Li<sub>2</sub>PtTeO<sub>6</sub> [C2/c, #15] was studied in ML-DFT (r2SCAN), where its predicted energy gap equals 2.3 eV.